At the ML-DFT (r2SCAN) level, AlRhNb4 (space group Pmmm, orthorhombic) shows a bulk resistivity at room temperature of 50 μΩ·cm. According to ML-PBEsol + spin-orbit coupling, Hf2Ag2Ca (space group I4/mmm, tetragonal) has a bulk resistivity at room temperature of 35.8 μΩ·cm. According to ML-DFT (r2SCAN), RhSr2Ge2 (space group C2/m, monoclinic) has a bulk resistivity at room temperature of 65 μΩ·cm. At the ML-DFT (PBEsol) level, GaRh4Y4 (space group C2/m, monoclinic) shows a bulk resistivity at room temperature of 50 μΩ·cm. At the ML-DFT (r2SCAN) level, Nb4RaO6 (space group P4/mmm, tetragonal) shows a bulk resistivity at room temperature of 25.4 μΩ·cm. At the ML-DFT (r2SCAN) level, In4CdTe3 (space group P2/c, monoclinic) shows a bulk resistivity at room temperature of 108 μΩ·cm. According to ML-DFT (r2SCAN), Ca2Pt2Ag (space group Immm) has a bulk resistivity at room temperature of 9.2 μΩ·cm. At the ML-DFT (r2SCAN) level, Bi3Te2 (space group R-3m, rhombohedral) shows a bulk resistivity at room temperature of 63 μΩ·cm. At the ML-DFT (r2SCAN) level, Hf8Si11 (space group Imm2) shows a bulk resistivity at room temperature of 34.1 μΩ·cm. At the ML-PBEsol + spin-orbit coupling level, Fe9HfY2 (space group R-3m, rhombohedral) shows a bulk resistivity at room temperature of 42.4 μΩ·cm. At the ML-DFT (PBEsol) level, PtNi2 (space group Cmcm, orthorhombic) shows a bulk resistivity at room temperature of 4.58 μΩ·cm. According to ML-DFT (PBEsol), Ir3Sn2Ga3AlY5 (space group P4/n, tetragonal) has a bulk resistivity at room temperature of 77 μΩ·cm.